Estimated by a model fitted to DFT

We ran ML-predicted r2SCAN+rVV10 on BaSnO3(100) deposited on CaCO3(10-14) and found that its work of separation is 0.9 J/m². When P6/mmm ScB2(0001) on Fm-3m Ir(111) is calculated with ML-predicted r2SCAN+rVV10, the work of separation is 5.4 J/m².